Q: What does ML-r²SCAN+rVV10 give for the single-layer h-BN/TiC(100) interface?
A: The unrelaxed interfacial cleavage energy is 0.4 J m⁻².

Q: What does ML-r²SCAN+rVV10 give for the single-layer SnO/CuZn(110) interface?
A: The unrelaxed interfacial cleavage energy is 0.9 J m⁻².

Q: What does ML-r²SCAN+rVV10 give for the single-layer antimonene/CoSi2(110) interface?
A: The unrelaxed interfacial cleavage energy is 1.4 J m⁻².

Q: What does ML-r²SCAN+rVV10 give for monolayer WSe2 on Zn(0001)?
A: The unrelaxed interfacial cleavage energy is 0.4 J m⁻².